Machine-learning estimates, not calculations

compound	theory	remark	reversible work per unit area to separate the interface into two free surfaces [J m⁻²]
Ce(111) on LiTaO3(10−10) (lithium niobate structure)	ML-estimated r2SCAN+rVV10	this method failed a lab check: a work of adhesion's change between two substrates	1.86
Cr(110) bonded to Si-terminated RuSi(111) (caesium chloride type)	ML-estimated r2SCAN+rVV10	this method has passed no lab check, and failed one on pairs that react	3.78